YFe2Ge2 (I4/mmm), neutral Fe vacancy, Fe-rich by ML-r2SCAN meta-GGA => E_form 1.09 eV
MgFeAl9 (P63/mmc), neutral Mg vacancy, Mg-rich by ML-r2SCAN meta-GGA => E_form 0.70 eV
BeGa2Te4 (I-4), neutral Te vacancy, Te-rich by ML-r2SCAN+rVV10 => E_form 2.43 eV
Mg4RhAu (C2/m), neutral Mg vacancy (V_Mg), μ_Mg at the Mg-rich limit by ML-r2SCAN meta-GGA => E_form 1.21 eV
Sr4Nb2O9 (P-1), neutral O vacancy, O-rich by ML-HSE06 hybrid DFT => E_form 5.87 eV
LuCo2Sn (Fm-3m), neutral Co vacancy, Co-rich by ML-DFT (PBEsol) => E_form 0.16 eV
Ti4Pd5Zn (P4/mmm), neutral Ti vacancy (V_Ti), μ_Ti at the Ti-rich limit by ML-r2SCAN meta-GGA => E_form 1.71 eV
CuAl3SnAs4Se (P1), neutral Se vacancy, Se-rich by ML-r2SCAN+rVV10 => E_form 3.06 eV